Neural-network predictions for real and hypothetical materials (not calculations).

Be4CdHg3Se8 [Cm] / ML-r2SCAN shifted to the HSE06 gap / direct contribution to the absorption coefficient at 589 nm: 2.5 per μm
Li$_{2}$Cu$_{3}$Zn [P$\bar{6}$m2] / ML-r2SCAN / saturation magnetization: 0.021 T